Output of a DFT surrogate for known or invented materials (not first-principles results).

[ML-DFT (r2SCAN)] HfNi2Si2 on a Si(001) substrate, with interfacial Y: γ_int = 0.8 J/m^2
[ML-DFT (r2SCAN)] Al12BaO19 (P6_3mc, #186): εs = 11
[ML-DFT (r2SCAN)] Mn6Fe45W4Y (P-6m2, #187): bulk elastic modulus = 153 GPa
[an ML model of the study of adsorption in HSE06 (starting from r²SCAN's structures)] Pb3Th5Ge(10-10) (P6_3/mcm, #193): energy of hydrogen adsorption with the Heyd–Scuseria–Ernzerhof (HSE06) functional = -0.8 eV
[ML-r²SCAN, quasi-harmonic to first order] La3FeO6 (Cmc21): direction-averaged linear expansion coefficient αL(300 K) computed with the r2SCAN functional = 9 ppm/K
[ML-r²SCANh] Ga3ZnK2P4 (R-3, #148): predicted band gap Eg = 0.7 eV
[ML-r²SCAN+rVV10 with HSE06 band edges] film of cubic CaF2(110) on cubic BaSnO3(100), coincidence cell 2: VBM of the film relative to the substrate = -2.7 eV
[ML-DFT (r2SCAN)] Hf3Sb10Pt3Rh3 (P2, #3): εs = 30
[ML-DFT (r2SCAN)] SnMn3P (R-3m, #166): predicted band gap Eg = 0.0 eV
[ML-DFT (r2SCAN)] Ni2Fe24MnHf9 (I-42m, #121): formation energy = -0.1 eV per atom
[ML-DFT (r2SCAN)] AlFe3 (P6_3/mmc, #194), neutral Al vacancy defect (VAl), Al-rich: energy of formation = 3.1 eV
[ML-DFT (r2SCAN)] non-crystalline Hf-doped La2O3 (24 cation % Hf) (remark: a learned potential made the glass): static dielectric constant = 25
[ML-DFT (r2SCAN)] Al7Co2Ir2(11-1) (C2/m, #12): oxygen adsorption energy calculated with the r²SCAN functional = -1.5 eV
[ML-RPBE] TiNbO4 (P21/c), (100) surface: H adsorption energy (RPBE) = 0.3 eV
[ML-r²SCAN+rVV10 with HSE06 band edges] P63/mmc K3P(10-10) on P42/mnm TiO2(101): VBM of the film relative to the substrate = 2.7 eV
[ML-r²SCAN+rVV10] C2H7F7O (P2_1/c, #14): conduction-band effective mass = 1.8 mₑ